According to ML-r2SCAN+rVV10, Ca$_2$SnSe$_4$ (R3) has a bulk modulus K of 32.5 GPa. According to ML-r²SCAN, Ag$_2$GaSe$_2$Po (Cc) has a bulk modulus K of 44.6 GPa. At the ML-r²SCAN level, Ca$_3$GaP$_3$ (Cmce) shows a bulk modulus K of 57 GPa. At the ML-r²SCAN level, Ag2Sc2GeO6 (C2/m) shows a bulk modulus K of 101 GPa.